Estimates for ideal, clean interfaces

Task: estimate the ML-r2SCAN+rVV10 result for Immm Li2PdO2(011) on P42/mnm MnF2(101).
Answer: W_sep 0.87 J m⁻²

Q: What does ML-r2SCAN+rVV10 give for P-3m1 CaCd2P2(0001) on P43212 ZnP2(001)?
A: The W_sep is 0.71 J m⁻².

Q: What does ML-r2SCAN+rVV10 give for tetragonal CoPt (100) deposited on orthorhombic ScSi (001)?
A: The W_sep is 4.11 J m⁻².

Q: What does ML-r2SCAN+rVV10 give for hexagonal Sc₅Ge₃ (101̄0) deposited on bcc Mo (111)?
A: The W_sep is 3.63 J m⁻².

Q: What does ML-r2SCAN+rVV10 give for the Ti-terminated Ti₅Si₃ (0001)–Zn (0001) interface (remark: this method has passed no lab check, and failed one on pairs that react)?
A: The W_sep is 3.01 J m⁻².

Task: estimate the ML-r2SCAN+rVV10 result for hexagonal Sr (0001) deposited on hexagonal Dy (0001).
Answer: W_sep 1.34 J m⁻²

Q: What does ML-r2SCAN+rVV10 give for the WO₂ (111)–Sr (111) interface (remark: this method has passed no lab check, and failed one on pairs that react)?
A: The W_sep is 1.8 J m⁻².

Task: estimate the ML-r2SCAN+rVV10 result for P63/mmc Er(0001) on Fd-3m SrPd2(111).
Answer: W_sep 2.47 J m⁻²